Provenance: each value below was estimated by a machine-learned model emulating the named method, and none was calculated or measured. Some random noise has been added.

For the 1NN complex of Ag at a site normally held by La with the Ge-on-La substitution in rhombohedral LaAlO3, estimated HSE06 gives the binding energy (energy released when two neutral defects form a neutral pair) as about 2.67 eV.
The estimated r2SCAN+rVV10 value of the work of separation (relaxed separated slabs minus the joined interface, per unit area, with the impurity on its preferred side) for Ag(001)/HfGeO4(001) (scheelite structure) with a sheet density of 1.4e15 C atoms per cm² between film and substrate (remark: this method failed a lab check: a work of adhesion's change between two substrates) is about 0.45 J/m².
Within the estimated r2SCAN approximation, the segregation energy (best interface site versus semiconductor bulk, negative values favour pile-up) for an interstitial Ta atom where Nb3Ir (relaxed from COD 4124664) meets Si(111) (remark: an idealized interface) takes the value -3.40 eV.
According to estimated r2SCAN, the relaxed separation energy per unit area for the interface between Tl(0001) and Ti-ended 211 MAX-type Ti2AlN(0001) containing 3.0 atoms/nm² of Zr (remark: not checked against measurements) equals about 2.2 J/m2.
